# Predictions of a model fitted to DFT for real and hypothetical materials (not calculations)

Task: estimate the ML-r2SCAN+rVV10 with HSE06 band edges result for monolayer SnS₂ supported on Zn(10-10) (remark: this method failed a lab check).
Answer: n-type barrier height 0.18 eV

Q: What does ML-r2SCAN+rVV10 give for P and Ga on each other's sites in GaP [F-43m] (charge: 0)?
A: The close anti-site pair energy is 3.18 eV.

Task: estimate the ML-r2SCAN result for Tb₄Ni₃Co [Pm] (remark: 4f levels left out).
Answer: estimated band gap 0.00 eV

Task: estimate the ML-r2SCAN+rVV10 result for Al(111) on rutile-type SnO₂(110) (remark: this method failed a lab check).
Answer: work of separation 1.83 J m⁻²